Estimates for ideal, clean interfaces

P-3m1 SiTe2(0001) on Pm-3m Ni3Si(111) by ML-estimated r²SCAN+rVV10 => work of separation 1.53 J/m²
CuCl(100)/NaMgF3(010) stack by ML-estimated r²SCAN+rVV10 => work of separation 0.48 J/m²
tetragonal MoO2(001)/Ag2BaGeS4(001) stack by ML-estimated r²SCAN+rVV10 (remark: this method failed a lab check: work of separation) => work of separation 0.93 J/m²
TiSi2(010) [Fddd]/LuPd(100) stack by ML-estimated r²SCAN+rVV10 => work of separation 2.95 J/m²
P4/mmm K2PdCl4(100) on Cmcm AgCuS(100) by ML-estimated r²SCAN+rVV10 => work of separation 0.26 J/m²
HfC(100)/BaCu2O2(112) stack by ML-estimated r²SCAN+rVV10 (remark: this method failed a lab check: work of separation) => work of separation 1.45 J/m²
TmAu(111)/Sr4P2O(101) stack by ML-estimated r²SCAN+rVV10 (remark: this method failed a lab check: work of separation) => work of separation 1.57 J/m²
TbZn(110)/GaSb(110) stack by ML-estimated r²SCAN+rVV10 (remark: this method failed a lab check: work of separation) => work of separation 1.75 J/m²
Ta2Se3(10-1)/Ag2O(100) stack by ML-estimated r²SCAN+rVV10 (remark: this method failed a lab check: work of separation) => work of separation 1.15 J/m²
film of Re(0001) on GaN(11−20) by ML-estimated r²SCAN+rVV10 (remark: this method failed its lab check) => work of separation 2.54 J/m²
AuI(001)/AlAs(100) stack by ML-estimated r²SCAN+rVV10 => work of separation 0.32 J/m²
P63/mmc PtSn(10-11) on Pnnm CuSe2(010) by ML-estimated r²SCAN+rVV10 => work of separation 1.3 J/m²
TiSe(10-10)/FeNi3(110) stack by ML-estimated r²SCAN+rVV10 => work of separation 2.86 J/m²
Pm-3m NdHg(100) on Cmcm YSi(111) by ML-estimated r²SCAN+rVV10 => work of separation 1.9 J/m²
LaRh2(110)/Pt(110) stack by ML-estimated r²SCAN+rVV10 => work of separation 4.87 J/m²
Sr2Ru3O10(100)/Cr2AlC(10-10) stack by ML-estimated r²SCAN+rVV10 => work of separation 2.49 J/m²
TaS2(0001)/Na3As(0001) stack by ML-estimated r²SCAN+rVV10 (remark: this method failed a lab check: work of separation) => work of separation 0.92 J/m²
V3Sb(100)/Mn2Au(001) stack by ML-estimated r²SCAN+rVV10 => work of separation 4.23 J/m²
Ca(110)/SnWO4(010) stack by ML-estimated r²SCAN+rVV10 (remark: this method failed a lab check: work of separation) => work of separation 2.58 J/m²
LaZn5(0001)/PtCoO2(0001) stack by ML-estimated r²SCAN+rVV10 => work of separation 5.19 J/m²
HoS(100)/bcc W(100) stack by ML-estimated r²SCAN+rVV10 => work of separation 2.47 J/m²
Ru4Si3(001)/LaCuO3(11-20) stack by ML-estimated r²SCAN+rVV10 => work of separation 3.6 J/m²
ScSb(100)/Sb2Se3(100) stack by ML-estimated r²SCAN+rVV10 (remark: this method failed a lab check: work of separation) => work of separation 0.31 J/m²
Cs2PbCl6(110)/LiTa3O8(110) stack by ML-estimated r²SCAN+rVV10 => work of separation 0.28 J/m²